Estimated by a model fitted to DFT

{"compound": "tetragonal WSi2(001) on an orthorhombic AlTaO4(010) substrate", "method": "estimated r2SCAN+rVV10", "remark": "this method failed a lab check: work of separation", "work of separation [J m-2]": 1.87}
{"compound": "P-3m1 CaZn2As2(0001) on F-43m ZnSe(111)A", "method": "estimated r2SCAN+rVV10", "work of separation [J m-2]": 0.83}
{"compound": "Pnma BaCu2Se2(001) on F-43m SiC(110)", "method": "estimated r2SCAN+rVV10", "work of separation [J m-2]": 1.96}
{"compound": "P63/mmc Pt2Si3(10-10) on Pm-3m RuAl(100)", "method": "estimated r2SCAN+rVV10", "work of separation [J m-2]": 4.85}
{"compound": "P6/mmm AlB2(10-11) on P63/mcm Zr5Al3C(0001)", "method": "estimated r2SCAN+rVV10", "work of separation [J m-2]": 3.82}
{"compound": "P4/mcc TaTe4(100) on Fm-3m Rb2PtCl6(110)", "method": "estimated r2SCAN+rVV10", "remark": "this method failed a lab check: work of separation", "work of separation [J m-2]": 0.24}
{"compound": "Pb(001) on VN(001) (rock salt structure)", "method": "estimated r2SCAN+rVV10", "remark": "this method has passed no lab check, and failed one on pairs that react", "work of separation [J m-2]": 0.82}
{"compound": "C40 NbGe2(0001) on an orthorhombic Sn2S3(001) substrate", "method": "estimated r2SCAN+rVV10", "remark": "this method failed a lab check: work of separation", "work of separation [J m-2]": 1.2}
{"compound": "cubic CdTe(111)A on an orthorhombic CsS(010) substrate", "method": "estimated r2SCAN+rVV10", "work of separation [J m-2]": 0.36}
{"compound": "β-WP2(010) on a hexagonal BaAgSb(10-12) substrate", "method": "estimated r2SCAN+rVV10", "remark": "this method failed a lab check: work of separation", "work of separation [J m-2]": 1.21}
{"compound": "cubic TaN(100) on a rhombohedral Zr3O(11-23) substrate", "method": "estimated r2SCAN+rVV10", "work of separation [J m-2]": 3.35}
{"compound": "tetragonal MoSi2(101) on a hexagonal GaN(0001)B substrate", "method": "estimated r2SCAN+rVV10", "remark": "this method failed a lab check: work of separation", "work of separation [J m-2]": 2.15}